Machine-learning estimates for real and hypothetical materials:

With ML-hybrid DFT (HSE06), we obtain for B22H27Cl2NSn (space group C2) an estimated band gap of 4.72 eV.
Calculations on triclinic rhodium niobium selenide (RhNb9Se20) (space group #2) with ML-hybrid DFT (HSE06) yield an estimated band gap of 0.00 eV.
With ML-hybrid DFT (HSE06), we obtain for triclinic Be6Ge5Te12S2 (space group #2) an estimated band gap of 1.00 eV.
With ML-GW (G0W0@r²SCAN), we obtain for monoclinic Ga3AsTe3 (space group #8) an estimated band gap of 0.82 eV.